compound, space group, functional, remark, result
Cd2 Ni1, Fd-3m, ML-r2SCAN meta-GGA, -, least unscreened plasma energy over polarisations 4.4 eV
In1 O8 Os1 P2, P-3, ML-r²SCAN shifted to the HSE06 gap, -, refractive index at 589 nm (across c) 2.0
ScAuP2, P4/nmm, ML-r2SCAN meta-GGA, -, Poisson ratio 0.34
Ba2IrV3Sn4, P-4m2, ML-r2SCAN meta-GGA, -, colour CIELAB (L*) 74
Ba3 Er1 Ir1 O6, R-3c, ML-r2SCAN meta-GGA, -, mean phonon frequency 264 cm-1
In2 Se1 Te3 Zn1, P1, ML-r²SCAN+rVV10 and r²SCAN, -, hole polaron binding 11 meV
Mo1 Ni6 W1, Pmm2, ML-r2SCAN meta-GGA, "probably metallic, and in good metals electrons carry most of the heat", minimum lattice thermal conductivity 1.3 W/(m K)
B1 Br2 Na1 O3 Zn2, P2_1/c, ML-r2SCAN meta-GGA, -, electron polaron mass 0.7 m_e